Rough figures, taken from calculations and perturbed at random

InP (F4̄3m), diffusion of P-site N via P vacancies, zinc-blende, 1- charge state / approximate DFT-HSE06 / ΔE_m for 3D migration 2.63 eV
Al2O3 (C2/m), Au migration by the interstitial mechanism, θ-phase, charge -1 / approximate DFT-r2SCAN (remark: In r2SCAN a form with the displaced host atom further from the guest, or the host further rearranged, lies up to 0.5 eV below the lowest compact form) / energy barrier for migration along [0 1 0] 0.75 eV
cubic diamond (C), Hᵢ-Be_C associate / approximate DFT-HSE06 / binding energy (Be_C (q = -1) + Hᵢ (q = +1) ⇌ (Be_C–Hᵢ) (q = 0), positive means attraction) 3.85 eV
monoclinic Ga₂O₃, Oᵢ-Ge_Ga associate / approximate DFT-HSE06 / binding energy (Ge_Ga (q = +1) + Oᵢ (q = 0) ⇌ (Ge_Ga–Oᵢ) (q = +1), positive means attraction) 0.11 eV
ZnTe (F-43m), vacancy of Zn next to a vacancy of Zn / approximate DFT-HSE06 (remark: v_Zn–v_Zn can rearrange into a lower defect) / binding energy (V_Zn (q = -2) + V_Zn (q = -1) ⇌ (V_Zn–V_Zn) (q = -3), positive means attraction) 0.13 eV
bixbyite In₂O₃ (Ia3̄), V_In-W_In associate / approximate DFT-HSE06 (remark: the host may rearrange around W_In–v_In(+3)) / (0/+3) charge transition level above the VBM 1.23 eV
rutile SnO₂, V_O-N_O associate / approximate DFT-HSE06 / binding energy (N_O (q = 0) + V_O (q = +2) ⇌ (N_O–V_O) (q = +2), positive means attraction) 0.66 eV
molybdenite (MoS₂) (P6₃/mmc), O_S-C_S associate / approximate DFT-HSE06 (remark: C_S–O_S(0) has its parts in two layers) / binding energy (neutral defects, positive means attraction) 0.21 eV
monoclinic ZrO₂, Sc_Zr-Ge_Zr associate / approximate DFT-HSE06 (remark: the host may rearrange around Ge_Zr–Sc_Zr(+1)) / (0/+1) charge transition level above the VBM 0.11 eV
wurtzite GaN (P63mc), C on N's site next to Ge on Ga's site / approximate DFT-HSE06 / binding energy (C_N (q = 0) + Ge_Ga (q = +1) ⇌ (C_N–Ge_Ga) (q = +1), positive means attraction) 0.33 eV
wurtzite ZnO (P6₃mc), Sn_Zn-Mg_Zn associate / approximate DFT-HSE06 / binding energy (neutral defects, positive means attraction) 0.18 eV
low quartz (SiO₂), Cuᵢ-N_O associate / approximate DFT-HSE06 (remark: the host may rearrange around N_O–Cu_i(-2); the host may rearrange around Cu_i(-1)) / binding energy (n-type limit, E_F = E_c, positive means attraction) 0.36 eV
HfZrO4 (Pc), Al on Hf's site next to C on O's site, an ordered alloy / approximate DFT-HSE06 / binding energy (neutral defects, positive means attraction) 3.2 eV
cubic GaP, V_Ga-O_P associate / approximate DFT-HSE06 (remark: v_Ga can rearrange into a lower defect) / binding energy (O_P (q = +1) + V_Ga (q = -2) ⇌ (O_P–V_Ga) (q = -1), positive means attraction) 2.33 eV
AlAs (F4̄3m), diffusion of Al-site Ga via Al vacancies, zinc-blende, 3- charge state / approximate DFT-r2SCAN / ΔE_m for 3D migration 1.75 eV
cubic GaAs, Sn_Ga-B_Ga associate / approximate DFT-HSE06 / binding energy (B_Ga (q = 0) + Sn_Ga (q = +1) ⇌ (B_Ga–Sn_Ga) (q = +1), positive means attraction) -0.16 eV
4H-SiC (P63mc), F on C's site next to Ga on Si's site / approximate DFT-HSE06 / binding energy (F_C (q = +3) + Ga_Si (q = -1) ⇌ (F_C–Ga_Si) (q = +2), positive means attraction) 2.74 eV
ZnSe (F4̄3m), N hopping between interstitial positions, zinc-blende, 1+ charge state, unpaired electrons: 2 / approximate DFT-HSE06 (remark: If the spin changes on the way, to 0 unpaired electrons, the barrier in r2SCAN could be as low as 0.99 eV; If the spin changes on the way, to 0 unpaired electrons, the barrier in HSE06 could be as low as 1.06 eV; In r2SCAN, in the smaller cell, this record's own spin lies at only 0.99 eV at the highest saddle of the path with 0 unpaired electrons) / ΔE_m for 3D migration 1.37 eV
zincblende SiGe (F4̄3m), Oᵢ-C_Si associate, alloy in an ordered configuration / approximate DFT-HSE06 (remark: C_Si–O_i(0) can rearrange into a lower defect; C_Si(0) can rearrange into a lower defect) / binding energy (C_Si (q = 0) + Oᵢ (q = 0) ⇌ (C_Si–Oᵢ) (q = 0), positive means attraction) 0.05 eV
HfO₂ (Pca2₁), diffusion of O-site F via O vacancies, polar orthorhombic, 3+ charge state / approximate DFT-r2SCAN (remark: The guest and the vacancy have formal charges of one sign, so they may repel, and be kept together only by the definition) / energy barrier for migration along [0 0 1] 0.64 eV
periclase (MgO), Li_Mg-B_Mg associate / approximate DFT-HSE06 / binding energy (B_Mg (q = 0) + Li_Mg (q = -1) ⇌ (B_Mg–Li_Mg) (q = -1), positive means attraction) 0.39 eV
zircon (ZrSiO₄), P_Si-F_O associate / approximate DFT-HSE06 / binding energy (p-type limit, E_F = E_v, positive means attraction) -0.84 eV
InGaZnO₄ (P2/m), Hᵢ-Fᵢ associate, alloy in an ordered configuration / approximate DFT-HSE06 (remark: F_i can rearrange into a lower defect) / binding energy (Fᵢ (q = -1) + Hᵢ (q = +1) ⇌ (Fᵢ–Hᵢ) (q = 0), positive means attraction) 1.15 eV
bromellite (BeO), Hᵢ-Hᵢ associate / approximate DFT-HSE06 / binding energy (Hᵢ (q = -1) + Hᵢ (q = -1) ⇌ (Hᵢ–Hᵢ) (q = -2), positive means attraction) -0.23 eV
ZnS (F4̄3m), Co hopping between interstitial positions, zinc-blende, 1+ charge state, unpaired electrons: 2 / approximate DFT-HSE06 / ΔE_m for 3D migration 0.86 eV